Predictions of a model fitted to DFT for known or invented materials.

Crystal; Symmetry; Functional; me* [m_0]
CaSnF6; P4_2/mcm, no. 132; ML-r2SCAN+rVV10; 0.74
TlAlWO6; P312, no. 149; ML-r²SCAN; 0.57